Surrogate-model predictions

At the ML-r2SCAN+rVV10 level, R-3m PtCoO2(01-12) on P63/mmc Sr(0001) shows a work of separation of 2.39 J/m².
At the ML-r2SCAN+rVV10 level, Pm-3m BaSnO3(110) on Fm-3m RbI(110) shows a work of separation of 0.62 J/m².
At the ML-r2SCAN+rVV10 level, ZrPtGe(100) covered by Cr5B3(112) shows a work of separation of 4.62 J/m².
At the ML-r2SCAN+rVV10 level, K2SnCl6(110) covered by Rh2P(110) (remark: this method failed a lab check: work of separation) shows a work of separation of 0.67 J/m².
At the ML-r2SCAN+rVV10 level, TaN(10-11) [P-62m] covered by DyH2(110) shows a work of separation of 2.16 J/m².
According to ML-r2SCAN+rVV10, R-3m Ge4As2Te7(0001) on F-43m CdS(111)B has a work of separation of 0.39 J/m².
According to ML-r2SCAN+rVV10, K3AuO(110) covered by RuSb2(110) has a work of separation of 0.81 J/m².
According to ML-r2SCAN+rVV10, Gd2BiO2(101) covered by TaS2(0001) has a work of separation of 1.53 J/m².